Machine-learning estimates, not calculations

According to estimated r²SCAN+rVV10, monoclinic ZnV2O6(201)/tetragonal PbTiO3(210) has a separation work of 1.53 J m-2. At the estimated r²SCAN+rVV10 level, L12 TmIn3(111)/cubic Ag2MoO4(111) (remark: this method failed a lab check: work of separation) shows a separation work of 2.25 J m-2.